Output of a DFT surrogate

## Fm-3m ScS(100) on F-43m GaAs(111)A, fit 2
ML-r2SCAN+rVV10 results
remark: this method failed a lab check
ideal work of separation (W_sep): 0.97 J/m^2

## Fm-3m Ag(100) on Fm-3m Rh2P(100)
ML-r2SCAN+rVV10 results
remark: this method failed a lab check
ideal work of separation (W_sep): 3.14 J/m^2